The numbers that follow are not calculations or measurements: all are machine-learned estimates of what the specified method would give. Some random noise has been added.

The table lists the ML-estimated r2SCAN+rVV10 relaxed work of separation (impurity left on the energetically preferred surface) for an overlayer of Ag(001) on scheelite-type HfGeO4(001) with O impurities at 7.7e14 cm⁻² at the buried interface (remark: this method failed a lab check: a work of adhesion's change between two substrates) as 0.4 J/m².
Note on W-ended WC(0001) (tungsten carbide structure) covered first with an amount of Cl equivalent to 0.21 ML and then with RuAl(110) (remark: not checked against measurements): relaxed adhesion energy (work per area to split the interface, minimized over which surface keeps the impurity) with ML-estimated r2SCAN is about 1.0 J/m².
In this work, the relaxed separation energy per unit area for TiN(001) bonded to Mo-ended CuAl2-type Mo2B(001) with C at an areal density of 6.5 nm^-2 in between (remark: not checked against measurements) at the ML-estimated r2SCAN level is 0.89 J/m².
Within ML-estimated r2SCAN, the relaxed adhesion energy (work per area to split the interface, minimized over which surface keeps the impurity) for Au(001)/AlF3(01-12) (rhombohedral trifluoride structure) with 13.3 atoms of C per square nanometre between film and substrate (remark: not checked against measurements) comes to about 0.08 J/m².
ML-estimated r2SCAN | Sb(0001) deposited over 1.2e15 atoms/cm² of H on MnP-type NiGe(011) (remark: not checked against measurements) | relaxed separation work (lower of the values for leaving the impurity on the film or on the substrate) | 0.00 J/m2
Here the work of separation for CoAl(110) bonded to B-ended ScB2(0001) (aluminium diboride structure) with 10.5 F atoms per square nanometre in between (remark: not checked against measurements) is given by ML-estimated r2SCAN as about 0.15 J/m2.
For a system consisting of Zn(0001) on LiCl(001) (rock salt structure) with 6.6 atoms of F per square nanometre where the two meet (remark: this method failed a lab check: a work of adhesion's change between two substrates), the ML-estimated r2SCAN+rVV10 work of separation is about 0.6 J/m2.
With exchange and correlation described by ML-estimated r2SCAN+rVV10, the relaxed work of separation (cost per unit area of detaching the film, with the impurity on the more favourable face) for the W(110)/Nb2C(0001) (anti-CdI2 structure) interface after the addition of O at 0.58 monolayer coverage (remark: this method has passed no lab check, and failed one on pairs that react) is 2.07 J/m².
Within ML-estimated r2SCAN+rVV10, the relaxed separation work (lower of the values for leaving the impurity on the film or on the substrate) for Bi(0001) in contact with MgB-ended aluminium diboride-type MgB2(10-14) across an interface containing 1.33 ML of Mn (remark: this method has passed no lab check, and failed one on pairs that react) comes to 1.8 J/m².
ML-estimated r2SCAN+rVV10 separation energy per unit area (after relaxation, impurity kept on the side that minimizes the energy) for the In(101)/ZrSi2(001) (C49 structure) interface with C at an areal density of 2.7 nm^-2 (remark: this method has passed no lab check, and failed one on pairs that react): 1.3 J/m².
The predicted work of separation after relaxation for Ir(111) in contact with rutile-type RuO2(101) across an interface containing H at a coverage of 3/4 ML (remark: not checked against measurements), using ML-estimated r2SCAN, is 1.1 J/m².
Note that the ML-estimated r2SCAN+rVV10 relaxed work of separation (cost per unit area of detaching the film, with the impurity on the more favourable face) for a layer of In(101) on a substrate of B-ended aluminium diboride-type TaB2(0001) with Ti at 1/4 monolayer coverage sandwiched between them (remark: this method has passed no lab check, and failed one on pairs that react) is 2.2 J/m2.
We consider In(101) deposited over 0.57 ML of O on Al-ended 211 MAX-type Ti2AlN(0001) (remark: not checked against measurements), for which the ML-estimated r2SCAN relaxed separation work is 0.34 J/m².
Entry for a layer of Sn(100) on a substrate of SnO(001) (litharge structure) with 2.3e14 atoms/cm² of Cl sandwiched between them (remark: this method failed a lab check: a work of adhesion's change between two substrates): ML-estimated r2SCAN+rVV10 separation energy per unit area (after relaxation, impurity kept on the side that minimizes the energy) = 0.6 J/m².
We consider Au(001) deposited over O impurities at 1.2e15 cm⁻² on CoSi(110) (FeSi structure) (remark: not checked against measurements), for which the ML-estimated r2SCAN work of separation after relaxation is 0.59 J/m2.
The short answer is that the ML-estimated r2SCAN+rVV10 work of separation for Fe(110) on delafossite-type PdCoO2(01-12) with a sheet density of 1.3e15 C atoms per cm² where the two meet (remark: this method has passed no lab check, and failed one on pairs that react) is 1.8 J/m2.
When Y2SiO5(001) (X2 oxyorthosilicate structure) covered first with N at a dose of 9.0e14 cm^-2 and then with Cr(110) (remark: not checked against measurements) is treated with ML-estimated r2SCAN, the relaxed separation energy per unit area is 0.8 J/m2.
The relaxed interfacial work of separation that ML-estimated r2SCAN+rVV10 assigns to a film of Ir(111) on CeO2(111) (fluorite structure) with 10.1 atoms/nm² of Cl at the interface (remark: this method failed a lab check: a work of adhesion's change between two substrates) is about 0.6 J/m2.
